| formula | symmetry | theory | remark | result |
|---|---|---|---|---|
| Ge₃MoN₄ | P-6m2, no. 187 | ML-r²SCAN | - | K_0 101 GPa |
| amorphous magnesium boron oxynitride (Mg₀.₉B₀.₁O₀.₅₂₅N₀.₃₅) | - | ML-r²SCAN+rVV10 | a learned potential made the glass | energy of formation -1.89 eV atom⁻¹ |